Estimated by a model fitted to DFT

compound, space group, case, functional, remark, result
4H-SiC, P63mc, Mg on C's site next to S on C's site, surrogate DFT-HSE06, -, binding energy of the complex (positive if bound) for Fermi energy at mid-gap 1.52 eV
monoclinic HfO2, P2_1/c, tungsten incorporated on the hafnium sublattice neighboring interstitial copper, surrogate DFT-HSE06, -, binding energy of the complex (positive if bound) for W_{Hf}^• + Cu_{i}^• ⇌ (W_{Hf}-Cu_{i})^•• 0.16 eV
MgO, Fm-3m, C on O's site next to Mn on Mg's site, estimated DFT-HSE06, -, binding energy of the complex (positive if bound) for C_{O}^× + Mn_{Mg}^× ⇌ (C_{O}-Mn_{Mg})^× 1.4 eV
GaN, -, interstitial beryllium neighboring interstitial hydrogen, estimated DFT-HSE06, -, binding energy of the complex (positive if bound) for neutral defects 2.79 eV
monoclinic O2Zr, P2_1/c, "interstitial vanadium diffusion, charge state +5", surrogate DFT-r2SCAN, -, migration barrier 2.01 eV
hexagonal BN, -, chlorine incorporated on the nitrogen sublattice neighboring chlorine incorporated on the nitrogen sublattice, ML-predicted DFT-HSE06, shallow levels aren't counted, (+/0) donor level above the valence band 3.71 eV
HfZrO4, Pc, "In on Hf's site next to interstitial N, an ordered alloy", ML-predicted DFT-HSE06, -, binding energy of the complex (positive if bound) for Fermi energy at mid-gap -0.03 eV
ZnO, P63mc, "Si migration by the interstitial mechanism, wurtzite, charge 0", ML-predicted DFT-HSE06, -, migration barrier 0.98 eV
AlN, -, iron incorporated on the aluminum sublattice neighboring gallium incorporated on the aluminum sublattice, estimated DFT-HSE06, shallow levels aren't counted, (+/0) donor level above the valence band 0.44 eV
α-Al2O3, R-3c, vacancy of O next to interstitial C, ML-estimated DFT-HSE06, -, binding energy of the complex (positive if bound) for Va_{O}^× + C_{i}^× ⇌ (Va_{O}-C_{i})^× 2.8 eV
quartz-type GeO2, -, iodine incorporated on the oxygen sublattice neighboring interstitial hydrogen, surrogate DFT-HSE06, -, binding energy of the complex (positive if bound) for I_{O}^•• + H_{i}^• ⇌ (I_{O}-H_{i})^••• -0.9 eV
monoclinic Ga2O3, -, calcium incorporated on the gallium sublattice neighboring interstitial copper, ML-estimated DFT-HSE06, -, binding energy of the complex (positive if bound) for neutral defects 4.07 eV
quartz (O2Si), P3_221, aluminum incorporated on the silicon sublattice neighboring a vacant silicon site, estimated DFT-HSE06, shallow levels aren't counted, donor ionization energy (+/0) 6.98 eV
bixbyite In2O3, Ia-3, "Ru_{i} diffusion, charge state +3", ML-estimated DFT-r2SCAN, -, migration barrier 1.8 eV
Si, -, tin substitutional neighboring interstitial manganese, estimated DFT-HSE06, shallow levels aren't counted, (2+/+) double donor level below the conduction band 0.8 eV
InP, -, cadmium incorporated on the indium sublattice neighboring gallium incorporated on the phosphorus sublattice, ML-predicted DFT-HSE06, shallow levels aren't counted, (-/2-) double acceptor level above the valence band 1.26 eV
tetragonal O3SrTi, -, phosphorus incorporated on the strontium sublattice neighboring interstitial beryllium, estimated DFT-HSE06, -, binding energy of the complex (positive if bound) for P_{Sr}^• + Be_{i}^•• ⇌ (P_{Sr}-Be_{i})^••• 0.72 eV
hexagonal La2O3, P-3m1, B on La's site next to C on La's site, estimated DFT-HSE06, -, binding energy of the complex (positive if bound) for Fermi energy at mid-gap 0.83 eV
CuAu-I ordered In0.5Ga0.5As, P-4m2, "silicon incorporated on the gallium sublattice neighboring interstitial vanadium, ordered alloy", ML-predicted DFT-HSE06, -, binding energy of the complex (positive if bound) for Si_{Ga}^• + vanadium_{i}^• + e⁻ ⇌ (Si_{Ga}-vanadium_{i})^• -0.06 eV
fluorite CeO2, -, barium incorporated on the cerium sublattice neighboring interstitial iron, ML-DFT-HSE06, shallow levels aren't counted, (-/2-) double acceptor level above the valence band 3.28 eV
Ge, -, tellurium substitutional neighboring interstitial fluorine, ML-predicted DFT-HSE06, -, binding energy of the complex (positive if bound) for neutral defects 1.54 eV
beta-N4Si3, P6_3/m, niobium incorporated on the silicon sublattice neighboring interstitial oxygen, ML-estimated DFT-HSE06, -, binding energy of the complex (positive if bound) for Fermi energy at the conduction band edge -0.1 eV